Machine-learning estimates for real and hypothetical materials.

[ML-r2SCAN on a learned potential's paths] CdPd4 (P21/c), Cd migration by the interstitial mechanism, charge: 2, path: the easiest: migration energy = 0.5 eV
[ML-r2SCAN+rVV10 on a learned potential's paths] Lu₂SeS₂ (R3̄m), Se vacancy hopping, ion charge: 3, path: the easiest: migration energy = 2.0 eV
[ML-r2SCAN on a learned potential's paths] Sc₂TaAgC₂ (P6₃/mmc), Sc vacancy hopping, path: the easiest: migration energy = 2.1 eV
[ML-r2SCAN on a learned potential's paths] Sr₅Sb₄O₁₅ (Imma), Sr vacancy hopping, ion charge: 2, path: the easiest: migration energy = 1.7 eV